ML-HSE06 on a learned potential's paths gives V_S migration in ordered Ba0.5Sr0.5Te0.375Se0.25S0.375 (#4) (ion charge: -2, path: the easiest) a migration barrier of 1.86 eV.

ML-HSE06 on a learned potential's paths predicts that V_Ca migration in Ca1 O5 Ti2 (#12) (ion charge: 2, path: the easiest) has a migration barrier of 1.91 eV.

ML-r2SCAN on a learned potential's paths gives interstitial Zr diffusion in C2 Si1 Zr3 (#194) (path: the easiest) a migration barrier of 1.42 eV.

ML-r2SCAN on a learned potential's paths predicts that interstitial Si diffusion in Ge1 Se6 Si4 (#216) (ion charge: 1, path: the easiest) has a migration barrier of 0.81 eV.

ML-HSE06 on a learned potential's paths gives O migration by the vacancy mechanism in CaZn3Ni2Mo2O12 (F-43m) (charge: -2, path: the easiest) a migration barrier of 0.91 eV.

ML-r2SCAN on a learned potential's paths predicts that V_Pr migration in B6 Co2 Pr5 (#166) (path: the easiest) has a migration barrier of 1.27 eV.

ML-HSE06 on a learned potential's paths predicts that interstitial Sr diffusion in SrTa2O6 (strontium metatantalate) (#62) (ion charge: 2, path: the easiest) has a migration barrier of 3.71 eV.

ML-r2SCAN on a learned potential's paths gives V_Nd migration in Nd1 Os4 Si12 (#204) (path: the easiest) a migration barrier of 4.04 eV.

ML-r2SCAN on a learned potential's paths gives interstitial Ti diffusion in Ca7 Cd1 O40 Ti16 (#42) (ion charge: 2, path: the easiest) a migration barrier of 1.89 eV.

ML-r2SCAN on a learned potential's paths predicts that V_Ti migration in Ti3InC2 MAX phase (path: the easiest) has a migration barrier of 3.57 eV.

ML-r2SCAN on a learned potential's paths gives Na migration by the interstitial mechanism in Na2Cu(NO3)4 (P21/c) (charge: 1, path: the easiest) a migration barrier of 0.47 eV.

ML-r2SCAN on a learned potential's paths predicts that Zn migration by the vacancy mechanism in Zn2Ge2AsP3 (C2) (charge: 2, path: the easiest) has a migration barrier of 1.45 eV.

ML-r2SCAN+rVV10 on a learned potential's paths gives V_Pa migration in Ca2 P3 Pa1 (#12) (ion charge: 3, path: the easiest) a migration barrier of 2.54 eV.

ML-r2SCAN+rVV10 on a learned potential's paths gives interstitial Zn diffusion in ZnSb2F12 (zinc hexafluoroantimonate) (#2) (ion charge: 2, path: the easiest) a migration barrier of 1.30 eV.

ML-r2SCAN on a learned potential's paths predicts that interstitial Se diffusion in Ag1 S16 Sc31 Se32 (#12) (ion charge: 1, path: the easiest) has a migration barrier of 0.67 eV.

ML-r2SCAN+rVV10 on a learned potential's paths predicts that Te migration by the interstitial mechanism in Mg3HgTe4 (I-42m) (path: the easiest) has a migration barrier of 0.30 eV.

ML-r2SCAN on a learned potential's paths gives Ag migration by the interstitial mechanism in La5Ag6 (Cmmm) (path: the easiest) a migration barrier of 0.31 eV.

ML-r2SCAN on a learned potential's paths gives C migration by the interstitial mechanism in Cr4C3N (Fmm2) (path: the easiest) a migration barrier of 0.97 eV.

ML-r2SCAN on a learned potential's paths predicts that interstitial Ag diffusion in Ag1 Ba2 La1 Te4 (#121) (ion charge: 1, path: the easiest) has a migration barrier of 0.32 eV.

ML-r2SCAN on a learned potential's paths gives interstitial Si diffusion in Co2 Eu1 Si9 (#191) (path: the easiest) a migration barrier of 0.68 eV.

ML-HSE06 on a learned potential's paths gives V_O migration in Gd1 O4 Zr1 (#2) (ion charge: -2, path: the easiest) a migration barrier of 0.62 eV.

ML-HSE06 on a learned potential's paths predicts that V_Cd migration in Cd1 F12 Sb2 (#2) (ion charge: 2, path: the easiest) has a migration barrier of 1.56 eV.

ML-r2SCAN on a learned potential's paths gives interstitial Al diffusion in ordered Ga0.875Al0.125Sb (#216) (ion charge: 3, path: the easiest) a migration barrier of 0.77 eV.

ML-r2SCAN+rVV10 on a learned potential's paths predicts that interstitial Ag diffusion in Ag2 F11 Ta1 Xe1 (#8) (ion charge: 1, path: the easiest) has a migration barrier of 0.39 eV.